Neural-network predictions:

Task: estimate the ML-r2SCAN meta-GGA result for a Re2P/ZnO(0001) Schottky contact.
Answer: interface energy 1.64 J m⁻²

Q: What does ML-r2SCAN meta-GGA give for Li on AlN(000-1)?
A: The interface energy is 1.16 J m⁻².

Task: estimate the ML-r2SCAN meta-GGA result for a ZrGa2/c-BN(110) Schottky contact.
Answer: interface energy 3.23 J m⁻²

Q: What does ML-r2SCAN meta-GGA give for an YNi3/CdTe(110) Schottky contact?
A: The interface energy is 0.00 J m⁻².

Task: estimate the ML-r2SCAN meta-GGA result for a Mo2C/ZnO(000-1) Schottky contact.
Answer: interface energy 0.25 J m⁻²

Q: What does ML-r2SCAN meta-GGA give for Ti3SiC2 on AlSb(001)?
A: The interface energy is -0.15 J m⁻².

Task: estimate the ML-r2SCAN meta-GGA result for a Ti2Ga3/ZnO(000-1) Schottky contact.
Answer: interface energy -1.65 J m⁻²

Q: What does ML-r2SCAN meta-GGA give for a NbAu2/InAlP2(001) Schottky contact?
A: The interface energy is 0.92 J m⁻².

Q: What does ML-r2SCAN meta-GGA give for Nb3Pt on Si(110), with segregated Hf?
A: The interface energy is 0.06 J m⁻².

Q: What does ML-r2SCAN meta-GGA give for an Y2C/ZnTe(001) Schottky contact?
A: The interface energy is -1.06 J m⁻².

Task: estimate the ML-r2SCAN meta-GGA result for a ZrGe/ZnO(0001) Schottky contact.
Answer: interface energy -2.84 J m⁻²

Q: What does ML-r2SCAN meta-GGA give for a Ni3Si/ZnSe(110) Schottky contact?
A: The interface energy is 1.56 J m⁻².

Q: What does ML-r2SCAN meta-GGA give for a Nb3Rh/Si(110) Schottky contact?
A: The interface energy is -0.13 J m⁻².

Q: What does ML-r2SCAN meta-GGA give for a TiC/Si(001) Schottky contact, with segregated Be?
A: The interface energy is 1.06 J m⁻².

Task: estimate the ML-r2SCAN meta-GGA result for a Zn/ZnO(0001) Schottky contact.
Answer: interface energy 0.77 J m⁻²

Task: estimate the ML-r2SCAN meta-GGA result for a HfSi/GaN(000-1) Schottky contact.
Answer: interface energy 0.47 J m⁻²